Task: estimate the ML-r2SCAN meta-GGA result for the sodium thorium tantalum nitride NaTh2TaN5 (space group Pmn2_1, #31).
Answer: G 52 GPa

Q: What does ML-r2SCAN meta-GGA give for the barium silver germanide BaAgGe2 (space group Cmcm, #63)?
A: The predicted band gap is 0.00 eV.

Q: What does ML-HSE06 hybrid DFT give for Ca3Sc3B5O15 (space group P-1, #2)?
A: The ε_inf is 3.12.

Q: What does ML-r2SCAN meta-GGA give for Ra2ScNpO6 (space group R-3m) (remark: without LO-TO splitting)?
A: The top zone-centre optical mode is 708 cm^-1.

Q: What does ML-r2SCAN+rVV10 give for the sodium silver iodide Na2AgI3 (space group C2/m, #12)?
A: The G is 8.9 GPa.

Q: What does ML-r2SCAN+rVV10 give for the (010) surface of Ag2HgZrS4 (space group Pmn21) (from the bulk band edges)?
A: The IP is 5.98 eV.

Q: What does ML-r2SCAN meta-GGA give for antimony dissolved at low concentration in fcc Sn?
A: The E_sol relative to the pure solute element is 0.18 eV.

Q: What does ML-r2SCAN+rVV10 with HSE06 band edges give for the Ag(100)/CaMg2Sb2(0001) interface (remark: this method failed a lab check)?
A: The Schottky barrier height for electrons is 0.67 eV.

Q: What does ML-r2SCAN with HSE06 band edges give for a N_O center in barium indium oxide BaIn2O4 (space group P2_1/m, #11) (remark: further charges may be stable)?
A: The trap level Et − Ev (0/1+) is 0.88 eV.

Task: estimate the ML-r2SCAN meta-GGA result for Bi2Fe7 intermetallic (space group C2/m, #12).
Answer: plasma frequency ωp 3.80 eV

Task: estimate the ML-r2SCAN meta-GGA result for Ga4Mg2Ge3N10 (space group I-4, #82) (absolute temperature 300 K).
Answer: lattice thermal conductivity without isotope scattering 64 W/(m K)

Task: estimate the ML-r2SCAN meta-GGA result for the tin zinc oxide Sn4Zn2O (space group P4/mmm, #123).
Answer: compression modulus 60 GPa

Q: What does ML-HSE06 hybrid DFT give for the barium gold nitride Ba6AuN3 (space group P2_1/m, #11)?
A: The predicted band gap is 0.00 eV.

Q: What does ML-r2SCAN meta-GGA give for a film of Co3Sb on a-SiO2 (remark: a learned potential made the glass)?
A: The ideal work of separation with unrelaxed surfaces is 0.04 J m⁻².

Task: estimate the ML-r2SCAN+rVV10 result for Ba3Cl2F4 (space group I4/mmm, #139).
Answer: compression modulus 49.5 GPa

Task: estimate the ML-HSE06 hybrid DFT result for a Pr_Na center in Na2RbBO3 (space group Pmmn, #59) (remark: further charges may be stable; 4f levels left out).
Answer: trap level Et − Ev (0/1+) 4.65 eV

Q: What does ML-r2SCAN meta-GGA give for a film of crystalline MoVC2 on a-Al2O3 (remark: a learned potential made the glass)?
A: The ideal work of separation with unrelaxed surfaces is 0.82 J m⁻².

Q: What does ML-r2SCAN+rVV10 with HSE06 band edges give for the NbSe2/1L SnSe2 junction (remark: this method failed a lab check)?
A: The Schottky barrier height for electrons is 0.61 eV.

Q: What does ML-r2SCAN+rVV10 give for amorphous In41Se59 (remark: a learned potential made the glass)?
A: The density is 5.61 g/cm³.

Task: estimate the ML-r2SCAN+U result for NiWO9P2 (space group Pnma, #62).
Answer: compression modulus 68 GPa

Q: What does ML-r2SCAN with HSE06 band edges give for V vacancy in ScVO4 (space group Cmcm) (in the growth that favours it most) (remark: further charges may be stable)?
A: The midgap formation energy is 5.99 eV.

Task: estimate the ML-HSE06 hybrid DFT result for the strontium scandium tantalum oxide Sr12ScTa7O32 (space group P1, #1).
Answer: predicted band gap 4.26 eV

Q: What does ML-RPBE give for the (11-20) surface of AlGa12Ir3Pd2Pt3 (space group P3m1)?
A: The E_ads(H) from RPBE is -0.18 eV.

Task: estimate the ML-HSE06 hybrid DFT result for the (111) surface of CsRbCuAgGe2Se8 (space group P1) (from the bulk band edges).
Answer: IP 5.09 eV

Q: What does ML-r2SCAN with HSE06 band edges give for a film of NbGa3 on Si(111), with interfacial As (remark: this method failed a lab check)?
A: The Schottky barrier height for electrons is 0.40 eV.

Q: What does ML-r2SCAN with HSE06 band edges give for a Se_Sb center in MgSb2O4 (space group P4_2/mbc, #135) (remark: further charges may be stable)?
A: The trap level Et − Ev (0/1+) is 2.33 eV.

Task: estimate the ML-r2SCAN meta-GGA result for the amorphous SiO2/HfO2 interface with 3.6×10¹⁴ indium atoms per cm² added as an oxide layer (remark: a learned potential made the glass; this method failed a lab check; the HfO2 is largely crystalline).
Answer: Vth shift -0.168 V

Q: What does ML-r2SCAN meta-GGA give for amorphous (TeO2)0.75(GeO2)0.25 (remark: a learned potential made the glass)?
A: The dielectric constant κ (static) is 17.5.

Q: What does ML-r2SCAN+D3 give for amorphous Ge2As7Te91 (remark: a learned potential made the glass)?
A: The formation energy per atom (ΔEf) is 0.12 eV/atom.

Q: What does ML-r2SCAN+rVV10 give for SrZn2P2(0001) on CaSe(100) (remark: this method failed a lab check)?
A: The work of separation is 0.67 J m⁻².

Q: What does ML-r2SCAN+rVV10 give for two-layer AuTe2Br (remark: this method failed a lab check)?
A: The work of separation is 0.319 J m⁻².

Q: What does ML-r2SCAN meta-GGA give for amorphous (BaO)0.46(ZrO2)0.41(TiO2)0.13 (remark: a learned potential made the glass)?
A: The dielectric constant κ (static) is 16.8.